Surrogate-model predictions

estimated HSE06 predicts that a nearest-neighbor pair of an oxygen atom at an interstitial site and a boron atom occupying a carbon site in 3C-SiC has a pair binding energy at total charge -1 of 0.42 eV.

ML-HSE06 gives substitutional Ge on the Ga site with an extra Co atom between lattice sites as its nearest neighbour in β-Ga2O3 a complex binding energy, Ge_Ga(+1) + Co_i(+1) → Ge_Ga–Co_i(+2) of -0.49 eV.

ML-estimated HSE06 predicts that the 1NN complex of substitutional Cu on the Hf site with a single Mo atom replacing Hf in ferroelectric orthorhombic HfO2 has a binding energy (positive if they attract) (Fermi level at mid-gap) of 1.11 eV.

ML-predicted HSE06 gives substitutional hafnium on the silicon sublattice next to an extra, interstitial silicon atom in α-quartz SiO2 a complex binding energy, Hf_Si(0) + Si_i(+1) → Hf_Si–Si_i(+1) of 0.79 eV.

estimated HSE06 predicts that an extra Cl atom between lattice sites directly beside the Cl_N substitutional defect in wurtzite GaN has a complex binding energy with E_F at mid-gap of -0.34 eV.

ML-estimated HSE06 predicts that the nearest-neighbour pair of the Cr interstitial and substitutional Sn on the Zr site in monoclinic ZrO2 (P21/c) has a binding energy for Sn_Zr(0) + Cr_i(+1) → Sn_Zr–Cr_i(+1) of 0.3 eV.

surrogate HSE06 gives interstitial Cr and a single N atom replacing C on neighbouring sites in diamond a binding energy of the +2 complex of 0.37 eV.

ML-estimated HSE06 gives a complex of fluorine in place of one oxygen atom and yttrium on the aluminum site in θ-Al2O3 (remark: shallow levels aren't counted) a transition level above valence band (+1/-1) of 5.66 eV.